Surrogate-model predictions

* ZrO2, C on O moving with a neighbouring V_O carrying total charge +2, tetragonal: ML-estimated HSE06 migration barrier 1.41 eV
* SiC (F-43m), Cl migration by the vacancy mechanism, 3C, on Si's site, paired with a vacancy of Si, charge -2: ML-estimated r2SCAN diffusion barrier 4.29 eV
* GeO2, Pd on interstitial sites [+1], rutile: ML-HSE06 energy barrier for diffusion (excluding formation) 0.55 eV
* CdTe, mobile interstitial Co carrying total charge 0, zinc-blende: surrogate r2SCAN hopping barrier for long-range diffusion 0.38 eV
* CaF2 (Fm-3m), Si substituting Ca and migrating via a Ca vacancy in charge state 0, fluorite-type: ML-predicted HSE06 migration energy 2.07 eV
* Al2O3 (C2/m), mobile interstitial Fe carrying total charge +2, θ-phase: ML-predicted HSE06 migration barrier 0.56 eV
* Si, interstitial Cl atoms in the -1 charge state, diamond-cubic: ML-r2SCAN rate-limiting migration barrier 1.29 eV
* LiTaO3 (R3c), Br migration by the interstitial mechanism, rhombohedral, charge +1: estimated r2SCAN migration energy 1.03 eV
* ZnSe, In_int, q = +1, zinc-blende: ML-HSE06 migration enthalpy 0.97 eV
* ZnO, Ni interstitial in the 0 charge state, wurtzite: surrogate r2SCAN migration barrier 0.74 eV
* wurtzite AlN, P_Al-V_Al pair in charge state -3: ML-estimated r2SCAN migration barrier 3.05 eV